Q: What does ML-r2SCAN give for Mg3Sc3InGa2Au8 [C2/m] (remark: probably metallic, and in good metals electrons carry most of the heat)?
A: The minimum lattice thermal conductivity is 0.550 W/m·K.